Estimates from a network trained on simulations (not calculations)

triclinic Ac₆BeSn₃Te₄ in P-1, No. 2 by ML-r2SCAN meta-GGA → bulk modulus K 45.0 GPa
orthorhombic AgMgAlS₃ in C222₁, No. 20 by ML-r2SCAN+rVV10 → bulk modulus K 67 GPa
Dy3Ni6Zn5 in Immm by ML-r2SCAN+rVV10 → bulk modulus K 121 GPa
YIrIn4Ga in P4/mmm by ML-r2SCAN meta-GGA → bulk modulus K 84 GPa